Estimates from a network trained on simulations for materials that may not exist (not first-principles results)

- single-layer WSSe (Se side down) on a TaN(100) electrode: ML-r2SCAN+rVV10 work per unit area to rigidly separate the interface 1.01 J/m2